formula & functional & remark & E_c − E_F at the interface [eV] \\
\hline
Au(111) contact on SnTe(100) & ML-r²SCAN+rVV10 with HSE06 band edges & this method failed a lab check & 0.4 \\
DyH2(110) contact on tetragonal GeO2(100) & ML-r²SCAN+rVV10 with HSE06 band edges & this method failed a lab check; 4f levels left out & -0.2 \\
Im-3m Nb(100) on P4mm PbTiO3(100) & ML-r²SCAN+rVV10 with HSE06 band edges & this method failed a lab check & 0.3 \\
Pnma NiGe(101) on P42/mnm SrCl2(110) & ML-r²SCAN+rVV10 with HSE06 band edges & this method failed a lab check & 2.8 \\
Cmcm BaPd(010) on Fm-3m CdF2(111), fit 2 & ML-r²SCAN+rVV10 with HSE06 band edges & this method failed a lab check & 0.0 \\
MoSi2(001) contact on As2Se3(010) & ML-r²SCAN+rVV10 with HSE06 band edges & this method failed a lab check & 1.1 \\
Ag(110) contact on Si3Ge(112) [diamond structure (110)] & ML-r²SCAN+rVV10 with HSE06 band edges & this method failed a lab check & 0.6 \\
Re(0001) contact on CuScS2(11-20) & ML-r²SCAN+rVV10 with HSE06 band edges & this method failed a lab check & 0.5 \\